Estimated by a model fitted to DFT

Task: estimate the surrogate r2SCAN+rVV10 result for tetragonal Ti<sub>2</sub>N(210) on MoSi2-type TaNi<sub>2</sub>(001).
Answer: work of separation per unit area 4.09 J/m^2